Estimates for ideal, clean interfaces

Within ML-predicted r2SCAN+rVV10, Pm-3m LiTl(100) on P63/m Nb3S4(11-20) is found to have a work of separation of 1.35 J/m². Within ML-predicted r2SCAN+rVV10, a film of P4$_{2}$/mnm RuO$_{2}$(110) on Pm$\bar{3}$m NdZn(111) is found to have a work of separation of 4.11 J/m². a film of Pm$\bar{3}$m YAg(110) on P6/mmm AlB$_{2}$(0001) was studied in ML-predicted r2SCAN+rVV10, where its work of separation equals 3.08 J/m². Fd-3m ScNi2(100) on P63/m Nb3S4(11-20) was studied in ML-predicted r2SCAN+rVV10, where its work of separation equals 1.95 J/m². Within ML-predicted r2SCAN+rVV10, P63/mmc AuSn(10-11) on Fm-3m Pb(111) is found to have a work of separation of 1.33 J/m². a film of Pmn2$_{1}$ WTe$_{2}$(001) on P4/mmm Ba$_{2}$Nb$_{5}$O$_{9}$(001) was studied in ML-predicted r2SCAN+rVV10, where its work of separation equals 0.91 J/m². a film of Cmcm Nb$_{2}$B$_{3}$(010) on Im$\bar{3}$m Ta(110) was studied in ML-predicted r2SCAN+rVV10, where its work of separation equals 4.43 J/m². I-4 BAsO4(100) on Im-3 IrSb3(110) was studied in ML-predicted r2SCAN+rVV10, where its work of separation equals 0.62 J/m². a film of P6$_{3}$/mmc Pr(0001) on P4/mmm FePd(101) was studied in ML-predicted r2SCAN+rVV10, where its work of separation equals 2.89 J/m². Within ML-predicted r2SCAN+rVV10, P6222 TaGe2(10-10) on P4/nmm ZrS(001) is found to have a work of separation of 1.42 J/m². Within ML-predicted r2SCAN+rVV10, Fddd TiSi2(001) on R-3m CuAlO2(11-20) (remark: this method failed a lab check: work of separation) is found to have a work of separation of 1.45 J/m². a film of Pm$\bar{3}$m TbMg(100) on Pm$\bar{3}$m ScPd$_{3}$(110) was studied in ML-predicted r2SCAN+rVV10, where its work of separation equals 3.76 J/m². Within ML-predicted r2SCAN+rVV10, Pnma Ru2Si(001) on C2/m Zn2V2O7(110) (remark: this method failed a lab check: work of separation) is found to have a work of separation of 1.34 J/m². Within ML-predicted r2SCAN+rVV10, a film of I4/mcm Cr$_{5}$B$_{3}$(101) on Pmn2$_{1}$ Cu$_{2}$MgSiS$_{4}$(010) (remark: this method failed a lab check: work of separation) is found to have a work of separation of 2.18 J/m². P-3m1 Hf2N2S(0001) on F-43m BP(110) was studied in ML-predicted r2SCAN+rVV10, where its work of separation equals 1.56 J/m². a film of Pm$\bar{3}$m TiRe(100) on P2$_{1}$2$_{1}$2$_{1}$ BeO$_{2}$H$_{2}$(001) was studied in ML-predicted r2SCAN+rVV10 (remark: this method failed a lab check: work of separation), where its work of separation equals 2.69 J/m². I4/mcm TlInSe2(100) on I-42m Ag2BaGeS4(100) was studied in ML-predicted r2SCAN+rVV10, where its work of separation equals 0.67 J/m². a film of Pnma TiSi(210) on Pm$\bar{3}$n Mo$_{3}$Ge(100) was studied in ML-predicted r2SCAN+rVV10, where its work of separation equals 4.07 J/m². Within ML-predicted r2SCAN+rVV10, P63mc BeO(10-10) on Pmc21 AlGaN2(110) [wurtzite (10-10)] is found to have a work of separation of 1.1 J/m². Within ML-predicted r2SCAN+rVV10, a film of Im$\bar{3}$m Nb(110) on Cmc2$_{1}$ Al$_{4}$CO$_{4}$(010) (remark: this method failed a lab check: work of separation) is found to have a work of separation of 1.75 J/m². a film of Pb(111) on rock salt-type VC(110) was studied in ML-predicted r2SCAN+rVV10 (remark: this method has passed no lab check, and failed one on pairs that react), where its work of separation equals 1.96 J/m². Within ML-predicted r2SCAN+rVV10, a film of F$\bar{4}$3m CuI(100) on I4/mmm BaO$_{2}$(001) is found to have a work of separation of 0.37 J/m². a film of Pnma Ru$_{4}$Si$_{3}$(010) on P6/mmm ThIr$_{5}$(10$\bar{1}$0) was studied in ML-predicted r2SCAN+rVV10, where its work of separation equals 4.21 J/m². R-3m RbHoS2(10-14) on Immm CsS(101) was studied in ML-predicted r2SCAN+rVV10, where its work of separation equals 0.31 J/m². Within ML-predicted r2SCAN+rVV10, Fm-3m Al(111) on Pm-3m Sc3InN(100) is found to have a work of separation of 2.02 J/m². a film of Pmmn Ag$_{3}$Sn(001) on P4$_{2}$/mnm Ti$_{2}$N(110) was studied in ML-predicted r2SCAN+rVV10, where its work of separation equals 3.24 J/m². a film of Fd$\bar{3}$m YNi$_{2}$(100) on Fm$\bar{3}$m Co$_{2}$FeSi(111) was studied in ML-predicted r2SCAN+rVV10, where its work of separation equals 4.22 J/m². Within ML-predicted r2SCAN+rVV10, Pm-3m LuMg(100) on Cmcm Ta3N5(110) (remark: this method failed a lab check: work of separation) is found to have a work of separation of 2.93 J/m². R-3m CdCN2(01-12) on R-3c Cr2O3(01-12) was studied in ML-predicted r2SCAN+rVV10, where its work of separation equals 1.03 J/m². Within ML-predicted r2SCAN+rVV10, a film of Pm$\bar{3}$n Nb$_{3}$Ge(111) on Pm$\bar{3}$m YMg(100) is found to have a work of separation of 2.84 J/m². Within ML-predicted r2SCAN+rVV10, a film of I4$_{1}$/a SrMoO$_{4}$(001) on Pnma Bi$_{2}$S$_{3}$(100) is found to have a work of separation of 0.33 J/m². a film of Fm$\bar{3}$m Ag(111) on I$\bar{4}$2d SiO$_{2}$(001) was studied in ML-predicted r2SCAN+rVV10 (remark: this method failed a lab check: work of separation), where its work of separation equals 1.01 J/m².